Values estimated by a neural network for possibly hypothetical materials

Q: What does ML-r2SCAN+rVV10 give for lanthanum monosulfide (100)/monoclinic gallium oxide (100) (remark: this method failed a lab check)?
A: The work of interfacial separation is 1.04 J/m2.

Task: estimate the ML-r2SCAN+rVV10 result for zinc gallate (100)/indium monosulfide (010) (remark: this method failed a lab check).
Answer: work of interfacial separation 1.84 J/m2

Q: What does ML-r2SCAN+rVV10 give for I41/a CaWO4(101) on P42/mnm TiO2(100) (remark: this method failed a lab check)?
A: The work of interfacial separation is 0.65 J/m2.

Task: estimate the ML-r2SCAN+rVV10 result for Ca3PN(110)/arsenic triselenide (010) (remark: this method failed a lab check).
Answer: work of interfacial separation 0.92 J/m2

Task: estimate the ML-r2SCAN+rVV10 result for titanium disilicide (111) [Fddd]/tantalum pentoxide (100) (remark: this method failed a lab check).
Answer: work of interfacial separation 0.79 J/m2

Task: estimate the ML-r2SCAN+rVV10 result for YPt3(100)/Zn3Mo2O9(10-2) (remark: this method failed a lab check).
Answer: work of interfacial separation 1.53 J/m2

Q: What does ML-r2SCAN+rVV10 give for tantalum diboride (0001)/Sb2Te(0001) (remark: this method failed a lab check)?
A: The work of interfacial separation is 2.20 J/m2.

Q: What does ML-r2SCAN+rVV10 give for Pm-3m TaIr3(110) on Fm-3m LuS(100) (remark: this method failed a lab check)?
A: The work of interfacial separation is 3.38 J/m2.

Q: What does ML-r2SCAN+rVV10 give for zirconium(0001)/germanium(111) (remark: this method failed a lab check)?
A: The work of interfacial separation is 3.13 J/m2.

Q: What does ML-r2SCAN+rVV10 give for cubic germanium telluride (110)/sodium octafluoroprotactinate(V) (001) (remark: this method failed a lab check)?
A: The work of interfacial separation is 0.19 J/m2.

Task: estimate the ML-r2SCAN+rVV10 result for cadmium fluoride (111)/tetragonal barium titanate (100) (remark: this method failed a lab check).
Answer: work of interfacial separation 1.16 J/m2

Task: estimate the ML-r2SCAN+rVV10 result for CuBSe2(110)/yttrium orthosilicate (20-1) (remark: this method failed a lab check).
Answer: work of interfacial separation 0.74 J/m2